Estimates, from a fitted model

Columns: ML-estimated lattice parameter a [nm]; ML-estimated volume per atom [Å³]; ML-estimated nanoindentation hardness [HV]
AlPt7 [Fm-3m] 0.723, 14.7, 235
Ni0.05Zn0.95V2O4 (nickel zinc vanadium oxide) [Fd-3m] 0.808, 10.6, 1076
Ti2Ge2Au2OF2 [I4/mmm] 0.4338, 14.8, 407
SrCo2AsSbO8 [R-3] 0.6177, 12.9, 462
Nd(GeP)2 [I4/mmm] 0.5040, 21, 509
KZnB3H11.28F0.72 [R3] 0.930, 11.0, 142
Mg0.7Al0.15Ag0.15B1.95N0.05 [P6/mmm] 0.4444, 9.6, 1539
intermetallic SnTi [Im-3m] 0.5434, 20, 417
NdCoSbO [P4/nmm] 0.4132, 18.5, 563
ScSiIr3 [Pm-3m] 0.5074, 14.8, 1027
Cd3Co2As10 (cadmium cobalt arsenide) [F-43m] 0.802, 20, 495
B2PtO4 [I-42d] 0.946, 9.1, 1912
intermetallic Sr0.99Eu0.01Rh2 [Fd-3m] 0.810, 19.1, 386
ZrB1.98Pd0.02 [P6/mmm] 0.3172, 10.2, 2211
SnH2 (tin hydride) [I4/mmm] 0.5048, 16.1, 141
Rb3Y2Br9 (rubidium yttrium bromide) [R-3c] 0.997, 35, 55
PbMo0.63W0.37O4 [I41/a] 0.5493, 14.9, 259
Ba2.93Mn0.07Bi1.3Sb0.69Te0.01 [P-3m1] 0.931, 43, 132
AgTe2Br5 [I4/mcm] 0.941, 31, 78
CoPt2.78Pd2.22P (cobalt platinum palladium phosphide) [P4/mmm] 0.3624, 14.2, 379
Ti4TeNi2 [Fd-3m] 1.101, 15.8, 721
SrPd3S4 (strontium palladium sulfide) [Pm-3] 0.679, 18.8, 362
GeH6Rh [R-3] 0.694, 9.8, 265
ZrGeRu [P-62m] 0.672, 16.4, 879